Compound	Theory	Remark	Predicted Tauc optical gap [eV]
amorphous Sb52Ge6S42	ML-r2SCAN with HSE06's shift	a learned potential made the glass; this method failed a lab check	0.7